Values estimated by a neural network for known or invented materials

Compound  Symmetry  Theory  Shear modulus [GPa]
orthorhombic Si7O4N6  Cmc21  ML-r²SCAN  87
orthorhombic Ca3Hf3O8  Pmmm  ML-r²SCAN  80